These calculated values have been blurred a little, so none is exact

| Formula | Symmetry | Case | Theory | Remark | Result |
|---|---|---|---|---|---|
| fluorite CaF2 | - | -2 state of the Zn_Ca-V_Ca pair | approximate r2SCAN | - | migration energy (in all three dimensions) 1.64 eV |
| GaN | P63mc | migration of interstitial Ru, wurtzite, charge +2 | approximate r2SCAN | At the highest saddle the closed shell isn't the lowest electronic state; If the spin changes on the way, to 2 unpaired electrons, the barrier in r2SCAN could be as low as 2.25 eV; If the spin changes on the way, to 2 unpaired electrons, the barrier in HSE06 could be as low as 2.46 eV | long-range migration barrier (within the (0 0 1) plane) 2.72 eV |
| CdTe | F-43m | +2 state of the Ge interstitial, zinc-blende | approximate r2SCAN | - | migration enthalpy (in all three dimensions) 0.36 eV |
| Rh | Fm-3m | substitutional In on the Rh sublattice diffusing with a Rh vacancy, fcc | approximate r2SCAN | - | migration barrier (in all three dimensions) 1.95 eV |
| zinc-blende GaAs | - | mobile interstitial Ar in charge state 0 | approximate r2SCAN | - | energy barrier for diffusion (excluding formation) (in all three dimensions) 0.95 eV |
| garnet Y3Al5O12 | - | interstitially diffusing Au with charge +1 | approximate r2SCAN | - | diffusion barrier (in all three dimensions) 1.13 eV |
| MgO | Fm-3m | Sc migration by the vacancy mechanism, rock-salt, on Mg's site, paired with a vacancy of Mg, charge -1 | approximate r2SCAN | - | energy barrier for diffusion (excluding formation) (in all three dimensions) 3.35 eV |
| In2O3 | - | +6 state of the interstitial Mo atom, bixbyite | approximate r2SCAN | r2SCAN's barrier changed by -0.56 eV from the smaller supercell to the larger, so it may not be converged in the cell's size; In r2SCAN another form that isn't compact lies up to 0.7 eV below the one that the barrier counts from; The lowest form's or the saddle's largest moves, in the smaller cell and then in HSE06, add up to over 0.8 Å, so HSE06's value is less sure | migration barrier (in all three dimensions) 2.75 eV |
| AlAs | - | O in interstitial configuration in the -2 charge state, zinc-blende | approximate HSE06 | - | energy barrier for diffusion (excluding formation) (in all three dimensions) 2.79 eV |
| TiN | Fm-3m | gold hopping via vacancies, rock-salt, on Ti's site, paired with a vacancy of Ti | approximate r2SCAN | - | migration barrier (in all three dimensions) 3.86 eV |
| wurtzite BeO | - | Ag_i in the 0 charge state, unpaired electrons: 1 | approximate HSE06 | - | migration barrier (within the (0 0 1) plane) 1.13 eV |
| TiO2 | P42/mnm | interstitial Zn atom in charge state +2, rutile | approximate r2SCAN | - | migration energy (along [0 0 1]) 0.13 eV |